Learned estimates of DFT results

With ML-r²SCAN+rVV10, we obtain for orthorhombic Cu3Ge (001) on hexagonal Ni3N (0001) a ΔΦ (Cu3Ge relative to Ni3N) of -0.58 eV.
Calculations on P63/mmc Pm(0001) on Fm-3m Au(100) with ML-r²SCAN+rVV10 yield a ΔΦ (Pm relative to Au) of -1.81 eV.
With ML-r²SCAN+rVV10, we obtain for trigonal ZrTe2 (0001) on bcc Ta (110) a ΔΦ (ZrTe2 relative to Ta) of 0.04 eV.
Calculations on antifluorite Rh2P (111) on tetragonal TiAlN2 (001) [rock salt (100)] with ML-r²SCAN+rVV10 yield a ΔΦ (Rh2P relative to TiAlN2) of 3.00 eV.
With ML-r²SCAN+rVV10, we obtain for hexagonal Pt2B (0001) on orthorhombic NbB (001), fit 4 a ΔΦ (Pt2B relative to NbB) of 1.94 eV.
Calculations on hexagonal WN (0001) on cubic ScS (100) with ML-r²SCAN+rVV10 yield a ΔΦ (WN relative to ScS) of 2.74 eV.
Calculations on tetragonal NbPd3 (112) on cubic TiN (100) with ML-r²SCAN+rVV10 yield a ΔΦ (NbPd3 relative to TiN) of 2.11 eV.
Calculations on I41/amd Sn(101) on P63/mmc Ti2AlC(0001) with ML-r²SCAN+rVV10 yield a ΔΦ (Sn relative to Ti2AlC) of -0.59 eV.
With ML-r²SCAN+rVV10, we obtain for Pnma Ni2Si(001) on Im-3m Na(100) a ΔΦ (Ni2Si relative to Na) of 2.08 eV.
With ML-r²SCAN+rVV10, we obtain for fcc Al (111) on fluorite-type NiSi2 (110), fit 2 a ΔΦ (Al relative to NiSi2) of -0.55 eV.
With ML-r²SCAN+rVV10, we obtain for CsCl-type TbZn (110) on WC-type ZrTe (10-11) a ΔΦ (TbZn relative to ZrTe) of 0.30 eV.
With ML-r²SCAN+rVV10, we obtain for fcc Al (100) on orthorhombic VB (010), fit 2 a ΔΦ (Al relative to VB) of 0.42 eV.
Calculations on cubic LaTe (100) on hexagonal CuS (0001) with ML-r²SCAN+rVV10 yield a ΔΦ (LaTe relative to CuS) of -1.21 eV.
Calculations on α-Ti3SiC2 (0001) on cubic MgPd (100) with ML-r²SCAN+rVV10 yield a ΔΦ (Ti3SiC2 relative to MgPd) of 0.24 eV.
With ML-r²SCAN+rVV10, we obtain for delafossite PtCoO2 (0001) on hexagonal Hf (0001) a ΔΦ (PtCoO2 relative to Hf) of 0.78 eV.
With ML-r²SCAN+rVV10, we obtain for hexagonal Pt2Si3 (0001) on hexagonal MoN (10-11), fit 2 a ΔΦ (Pt2Si3 relative to MoN) of 0.50 eV.
With ML-r²SCAN+rVV10, we obtain for trigonal Ti3O (0001) on fcc Ag (111) a ΔΦ (Ti3O relative to Ag) of 0.18 eV.
With ML-r²SCAN+rVV10, we obtain for tetragonal Sn (101) on hexagonal Nb5N6 (0001) a ΔΦ (Sn relative to Nb5N6) of 0.84 eV.
With ML-r²SCAN+rVV10, we obtain for hexagonal Hf (10-11) on bcc Nb (110) a ΔΦ (Hf relative to Nb) of -0.73 eV.
With ML-r²SCAN+rVV10, we obtain for cubic TiRu (111) on tetragonal Fe2B (101) a ΔΦ (TiRu relative to Fe2B) of -0.04 eV.
Calculations on Pm-3m VIr3(111) on P21/m HfTe3(001) with ML-r²SCAN+rVV10 yield a ΔΦ (VIr3 relative to HfTe3) of 0.54 eV.
With ML-r²SCAN+rVV10, we obtain for P4/mmm MnAl(201) on P63/mmc Ru(0001), fit 2 a ΔΦ (MnAl relative to Ru) of -0.79 eV.
With ML-r²SCAN+rVV10, we obtain for orthorhombic CaAg (001) on Fe (111) (Fm-3m), fit 4 a ΔΦ (CaAg relative to Fe) of -1.05 eV.
Calculations on orthorhombic Co2Si (001) on tetragonal InBi (102) with ML-r²SCAN+rVV10 yield a ΔΦ (Co2Si relative to InBi) of 0.58 eV.